Machine-learning estimates, not calculations

| Compound | Functional | Remark | W_sep [J m⁻²] |
|---|---|---|---|
| P63/mmc Re(10-10) on Im-3m W(100) | ML-r2SCAN+rVV10 | - | 5.66 |
| perovskite LaRhO₃ (100) on top of trigonal Si₃N₄ (10-10) | ML-r2SCAN+rVV10 | - | 3.5 |
| cubic NiAl (110) on top of cubic Si (100) | ML-r2SCAN+rVV10 | this method failed a lab check: work of separation | 2.61 |
| hexagonal Nb₄AlC₃ (0001) on top of cubic GaSb (110) | ML-r2SCAN+rVV10 | this method failed a lab check: work of separation | 2.52 |
| cubic YZn (111) on top of orthorhombic SiSe₂ (010) | ML-r2SCAN+rVV10 | this method failed a lab check: work of separation | 1.96 |
| P4/mbm Nb3B2(100) on P63/mmc Ta2AlC(0001) | ML-r2SCAN+rVV10 | - | 5.22 |
| fcc Ni (110) on top of ferroelectric orthorhombic HfO₂ (110) | ML-r2SCAN+rVV10 | this method failed a lab check: work of separation | 2.57 |
| hexagonal NbN (10-10) on top of stannite Cu₂CdSnTe₄ (001) | ML-r2SCAN+rVV10 | this method failed a lab check: work of separation | 0.63 |
| Fd-3m YNi2(100) on R-3c LaCuO3(01-12) | ML-r2SCAN+rVV10 | - | 6.24 |
| hexagonal NbN (10-10) on top of rhombohedral BaSnF₆ (11-20) | ML-r2SCAN+rVV10 | this method failed a lab check: work of separation | 0.51 |
| rhombohedral LaAlO₃ (10-14) on top of orthorhombic AlGaN₂ (100) [wurtzite (11-20)] | ML-r2SCAN+rVV10 | - | 2.23 |
| L12 ScRh₃ (100) on top of α-Mg₃Sb₂ (0001) | ML-r2SCAN+rVV10 | this method failed a lab check: work of separation | 2.95 |
| fcc Pt (100) on top of cubic InP (100) | ML-r2SCAN+rVV10 | this method failed a lab check: work of separation | 3.83 |
| tetragonal TiAl (110) on top of cubic ZrRh₃ (110) | ML-r2SCAN+rVV10 | - | 4.76 |
| R-3m PtCoO2(0001) on Cmcm MgTi2O5(001) | ML-r2SCAN+rVV10 | this method failed a lab check: work of separation | 2.69 |
| I4/m Zr5Te4(110) on Pm-3m PbTiO3(110) | ML-r2SCAN+rVV10 | this method failed a lab check: work of separation | 1.07 |
| fcc Rh (111) on top of tetragonal BaWO₄ (101) | ML-r2SCAN+rVV10 | this method failed a lab check: work of separation | 0.74 |
| cubic TmAu (111) on top of orthorhombic ScAlN₂ (010) [wurtzite (10-10)] | ML-r2SCAN+rVV10 | this method failed a lab check: work of separation | 2.2 |
| cubic ZrOS (100) on top of tetragonal AlInAs₂ (001) [zincblende (100)] | ML-r2SCAN+rVV10 | - | 1.67 |
| hexagonal YCu₅ (10-10) on top of tetragonal PtS (110) | ML-r2SCAN+rVV10 | this method failed a lab check: work of separation | 3.36 |
| hexagonal AuSn (0001) on top of cubic LuMg (111) | ML-r2SCAN+rVV10 | - | 3.83 |
| Pm-3m ScPt(111) on Fm-3m Co2MnSi(211) | ML-r2SCAN+rVV10 | - | 3.58 |
| C15 YPt₂ (111) on top of cubic AlP (110) | ML-r2SCAN+rVV10 | this method failed a lab check: work of separation | 2.14 |
| monoclinic NbSb₂ (20-1) on top of cubic NiMnSb (100) | ML-r2SCAN+rVV10 | - | 2.16 |
| Ru (0001) on top of Sr-terminated SrZrO₃ (101) | ML-r2SCAN+rVV10 | this method failed a lab check: a work of adhesion's change between two substrates | 1.03 |
| marcasite-type NiSb₂ (110) on top of fcc Pb (100) | ML-r2SCAN+rVV10 | - | 1.22 |
| cubic LuS (100) on top of fcc Co (100) | ML-r2SCAN+rVV10 | - | 2.19 |
| cubic LaPb₃ (111) on top of trigonal CaMg₂N₂ (0001) | ML-r2SCAN+rVV10 | this method failed a lab check: work of separation | 1.11 |
| tetragonal AgIn₅Se₈ (001) on top of monoclinic Ga₂O₃ (100) | ML-r2SCAN+rVV10 | - | 0.33 |
| delafossite PtCoO₂ (01-12) on top of MAX-phase Ti₂AlN (10-10) | ML-r2SCAN+rVV10 | - | 2.31 |
| cubic CaO (100) on top of trigonal GeO₂ (10-11) | ML-r2SCAN+rVV10 | - | 1.79 |
| monoclinic TaSb₂ (001) on top of tetragonal ZrO₂ (100) | ML-r2SCAN+rVV10 | this method failed a lab check: work of separation | 2 |